C2/c ZrMo2O8(001) on F-43m AlAs(110) | ML-r²SCAN+rVV10 with HSE06 band edges | valence band offset of ZrMo2O8 with respect to AlAs -3.45 eV
tetragonal ZrO2(101)/tetragonal LaOF(101) heterointerface | ML-r²SCAN+rVV10 with HSE06 band edges | valence band offset of ZrO2 with respect to LaOF -0.55 eV
perovskite GdGaO3(100)/rhombohedral KHoS2(10-14) heterointerface | ML-r²SCAN+rVV10 with HSE06 band edges (remark: 4f levels left out) | valence band offset of GdGaO3 with respect to KHoS2 -2.25 eV
P-3m1 Nd2O2Se(01-11) on P-4m2 AlInAs2(001) [zincblende (100)] | ML-r²SCAN+rVV10 with HSE06 band edges (remark: 4f levels left out) | valence band offset of Nd2O2Se with respect to AlInAs2 -1.08 eV
cubic C(110)/hexagonal ZnO(0001)A heterointerface | ML-r²SCAN+rVV10 with HSE06 band edges | valence band offset of C with respect to ZnO 0.40 eV
cubic CaF2(110)/orthorhombic MgTi2O5(001) heterointerface | ML-r²SCAN+rVV10 with HSE06 band edges | valence band offset of CaF2 with respect to MgTi2O5 -2.60 eV
cubic Ar(100)/chalcopyrite CaGeN2(001) heterointerface | ML-r²SCAN+rVV10 with HSE06 band edges | valence band offset of Ar with respect to CaGeN2 -5.77 eV
cubic MgAl2O4(100)/cubic SiGe(110) heterointerface | ML-r²SCAN+rVV10 with HSE06 band edges | valence band offset of MgAl2O4 with respect to SiGe -4.69 eV